Surrogate-model predictions

When Sn on Hf's site next to interstitial vanadium (V, which isn't a vacancy) in monoclinic HfO2 in P21/c is calculated with ML-HSE06 (remark: shallow levels aren't counted), the (−2/−3) defect level above the top of the valence band is 5.35 eV. We ran ML-predicted HSE06 on the boron-sodium pair (B_Si–Na_Hf) in zircon-type hafnium silicate (remark: shallow levels aren't counted) and found that its (0/−1) defect level below the bottom of the conduction band is 6.33 eV. When the niobium-silicon pair (Nb_Si–Si_C) in 4H-silicon carbide is calculated with ML-estimated HSE06, the binding energy of the complex for neutral pair from neutral constituents (energy cost of separating the pair) is 0.64 eV. We ran ML-HSE06 on Ga on La's site next to interstitial F in hexagonal La2O3 in P-3m1 and found that its binding energy of the complex for (Ga_La–F_i)′′′ formed from Ga_La′′ + F_i′ (energy cost of separating the pair) is 0.2 eV. When the titanium-copper pair (Ti_Ga–Cu_i) in monoclinic gallium oxide is calculated with estimated HSE06, the binding energy of the complex for (Ti_Ga–Cu_i)^•• formed from Ti_Ga^• + Cu_i^• (energy cost of separating the pair) is -0.27 eV. We ran surrogate HSE06 on a tellurium-vacancy complex (Te_Ge–V_Ge) in α-germanium and found that its binding energy of the complex for (Te_Ge–V_Ge)^× formed from Te_Ge^•• + V_Ge′′ (energy cost of separating the pair) is 2.06 eV. When interstitial iron diffusion in tin dioxide in P42/mnm (rutile, q = +1) is calculated with surrogate r2SCAN, the migration barrier is 0.25 eV. We ran ML-r2SCAN on vacancy-assisted diffusion of substitutional germanium on beryllium sites in beryllium oxide in P63mc (wurtzite, q = -2) and found that its migration barrier is 2.19 eV. We ran estimated HSE06 on S on O's site next to Zn on Al's site in α-Al2O3 in R-3c and found that its binding energy of the complex for (S_O–Zn_Al)′ formed from S_O^× + Zn_Al′ (energy cost of separating the pair) is 0.35 eV. We ran estimated HSE06 on the gallium-sodium pair (Ga_In–Na_In) in bixbyite indium oxide in Ia-3 and found that its binding energy of the complex for E_F = E_v + E_g/2 (energy cost of separating the pair) is 0.13 eV. We ran estimated HSE06 on the sodium-silicon pair (Na_Ga–Si_Sb) in zinc-blende gallium antimonide (remark: shallow levels aren't counted) and found that its (−1/−2) defect level above the top of the valence band is 0.34 eV. When the fluorine-yttrium pair (F_N–Y_Ga) in wurtzite gallium nitride is calculated with estimated HSE06, the binding energy of the complex for (F_N–Y_Ga)^× formed from F_N^× + Y_Ga^× (energy cost of separating the pair) is 0.8 eV.